Estimates from a network trained on simulations for real and hypothetical materials (not calculations).

We ran ML-r2SCAN+U on monoclinic Na2MgMnF6 (P21/c) and found that its electron effective mass is 0.5 m0.

When tetragonal BaLiMg4AlZn2O9 (P41) is calculated with ML-r2SCAN, the electron effective mass is 0.4 m0.

We ran ML-r2SCAN on trigonal LiTlCdBr3Cl3 (P-31c) and found that its electron effective mass is 0.5 m0.

When C12H10ClFN2O2 (P-1) is calculated with ML-r2SCAN+rVV10, the electron effective mass is 7 m0.